We used a machine-learned model to estimate what the named method would give for every value below; these are not calculations or measurements. Some random noise has been added.

Here the E_b (neutral defects, positive if bound) for the complex formed by the O vacancy and Pd in an interstitial position in wurtzite zinc monoxide is given by ML-predicted DFT-HSE06 as 2.7 eV.
Density functional theory with ML-predicted DFT-HSE06 puts the pairing energy (neutral pair from neutral constituents, positive = bound) for the Nb_Ge–N_Ge center in zinc-blende Si0.5Ge0.5 (#216, compositionally ordered alloy) at about 1.49 eV.
Property: segregation energy (dopant energy at the best interface site minus that inside the semiconductor); system: a single nickel interstitial at the buried interface of Hf-covered SiGe(001) (remark: an idealized interface); ML-predicted DFT-r2SCAN value: -2.4 eV.
The ML-predicted r2SCAN+rVV10 interfacial work of separation (both surfaces relaxed, impurity retained by the one that binds it more strongly) for the Ir(111)/B-type pentoxide-type Ta<sub>2</sub>O<sub>5</sub>(111) boundary decorated with 2.0 atoms/nm² of chlorine (remark: this method failed a lab check: a work of adhesion's change between two substrates) is 0.44 J/m².
Based on ML-predicted r2SCAN+rVV10, the relaxed work of separation (cost per unit area of detaching the film, with the impurity on the more favourable face) for lithium metasilicate-type Li<sub>2</sub>SiO<sub>3</sub>(100) coated with Ir(001), with a sheet density of 1.4e15 zirconium atoms per cm² at the boundary (remark: this method failed a lab check: a work of adhesion's change between two substrates) is estimated at 1.3 J/m².
The ML-predicted DFT-r2SCAN functional places the interfacial segregation energy (energy at the preferred interface site, taking the semiconductor interior as zero) for one palladium atom in an interstitial position at the interface that SiGe(001) forms with a-Al<sub>0.6</sub>Hf<sub>0.4</sub>O<sub>1.7</sub> (remark: an idealized interface; a learned potential made the glass) at -0.02 eV.
The table lists the ML-predicted DFT-HSE06 total complex binding energy (summed formation energies of the neutral constituents minus that of the neutral cluster) for the vacancy-centred Ga3AsV cluster in Ge as 3.15 eV.
Applied to a Zn interstitial paired with a substitutional Ca dopant (Zn_i–Ca_Si) in Si, ML-predicted DFT-HSE06 gives the pairing energy (positive means attraction) for neutral pair from neutral constituents as about 2.7 eV.
The value we adopt for the ML-predicted DFT-r2SCAN dopant segregation energy (positive if the dopant prefers the semiconductor interior to every interface site) of Na (bcc) on Si(001) with aluminum at a site normally held by Si at the interface (remark: an idealized interface) is -1.0 eV.
Turning to F on Ge's site next to interstitial Ru in zinc-blende SiGe (F-43m, an ordered alloy), the ML-predicted DFT-HSE06 pair binding energy (neutral defects, positive means attraction) amounts to 2.7 eV.
If ML-predicted DFT-r2SCAN is used for the interface between Sb(0001) and CuAl2-type W<sub>2</sub>B(101) containing 3.0 atoms/nm² of oxygen (remark: not checked against measurements), the resulting work of separation (relaxed separated slabs minus the joined interface, per unit area, with the impurity on its preferred side) is 0.8 J/m².
The separation energy per unit area (after relaxation, impurity kept on the side that minimizes the energy) for the Bi(0001)/ζ-Fe2N-type Mo<sub>2</sub>C(111) boundary decorated with 5.4 atoms of nitrogen per square nanometre (remark: not checked against measurements), according to ML-predicted DFT-r2SCAN, is about 0.2 J/m².
Evaluating the relaxed work of adhesion for the Au(001)/rhombohedral MoB2-type MoB<sub>2</sub>(10-14) boundary decorated with chlorine at a dose of 4.3e14 cm^-2 (remark: not checked against measurements) with ML-predicted DFT-r2SCAN gives about 0.3 J/m².
When Ag on B's site next to Bi on As's site in cubic BAs (F-43m) is treated with ML-predicted DFT-HSE06, the complex binding energy (neutral defects, energy cost of separating the pair) is 0.09 eV.
The ML-predicted DFT-HSE06 functional places the interstitial trapping energy (energy before capture minus energy after, neutral charge states throughout) for interstitial sodium held at a vacancy with two B on neighbouring lattice sites in germanium (Ge) at about 2.9 eV.
The ML-predicted DFT-HSE06 pair binding energy (positive if bound) for neutral pair from neutral constituents for Ba on Ge's site next to Cr on Ge's site in diamond-cubic Ge (Fd-3m) is about 1.61 eV.
This section concerns Ag incorporated on the Si sublattice paired with Ga incorporated on the Ge sublattice in zinc-blende Si0.5Ge0.5 (chemically ordered alloy), whose pair binding energy (> 0 is attractive) for neutral pair from neutral constituents in ML-predicted DFT-HSE06 is 0.06 eV.
